Estimates, from a fitted model

Columns: ML-estimated shear wave velocity [km/s]; ML-estimated formation enthalpy [eV/atom]; ML-estimated highest zone-centre phonon frequency [cm^-1]
Be2CaSb2 | 2.7 -0.43 452
In0.01Ga0.99As0.96P0.04 | 2.9 -0.41 320
K2Sc0.08B1.92Se7 | 1.5 -0.61 745
Nb0.62Pb0.38 | 2.1 -0.04 229
ZrI3.1977Br0.0323 | 1.4 -1.11 221
LuO3Y (No. 206) | 3.2 -3.93 620
NiRh4 | 3.3 0.02 230
SiC1.017Al0.0037B0.0112 | 7.6 -0.33 894
B6H5I2N (No. 19) | 1.6 -0.30 3156
ScV2 | 2.3 -0.02 303
Mn1.071Ag0.0196Au0.0004Zn0.009S | 2.6 -1.00 294
As6Ba3CaCd8Sb2 | 2.1 -0.66 187
B2K2Pd3Rb2Se8 | 1.4 -0.73 761
AsS4Yb | 2.1 -0.92 444
V2Re3Ge3 | 2.9 -0.21 332
Al1.95Cu0.1S2.9 | 3.7 -1.30 502
plumbic bromide | 1.0 -0.56 225
BiCoOSb | 1.9 -0.64 465
Ge0.9Bi0.1Te | 1.8 -0.21 165
Ge0.87Mn0.05Sb0.08Te0.7Se0.3 (No. 160) | 1.8 -0.24 212
BaCuSb (No. 194) | 2.3 -0.76 167